Estimates for ideal, clean interfaces

Within ML-predicted r2SCAN+rVV10, Fm-3m CrN(100) on Cmce KO(010) is found to have an ideal work of separation (W_sep) of 0.6 J/m².